# Values estimated by a neural network (not calculations)

Formula; Symmetry; Theory; Static dielectric constant
In2AlN3; Imm2; ML-r²SCANh; 10.4
K2PbNpO6; #225; ML-PBE0; 19.5
Li3Y3(BO3)4; #186; ML-r²SCAN; 8.5
ZrNbO4F; #17; ML-r²SCAN; 27.6
Y8MgNi3F32; C2/m; ML-r²SCAN+U and HSE06; 7.6
RbAgO; #139; ML-r²SCAN; 6.07
HgMgIn2S4; R-3m; ML-r²SCAN+rVV10; 16.8
Li4P5N15; #167; ML-r²SCAN; 9.7
LaLu(BO3)2; #148; ML-r²SCAN; 15.0
Mg2Sc2Te5; #12; ML-r²SCAN and r²SCAN+rVV10; 22.4
Co3Fe4(PO4)6; #2; ML-r²SCAN+U and HSE06; 9.7
BeGaAlO4; #74; ML-r²SCAN+U and HSE06; 9.6
SrGe3Se4; #160; ML-HSEsol; 36.7
Sc24Bi7NO48; #149; ML-r²SCAN0; 23.5
Na2HgSiO4; #121; ML-r²SCAN; 9.4
CaSO4·2H2O; C2/c; ML-r²SCAN and r²SCAN+rVV10; 6.18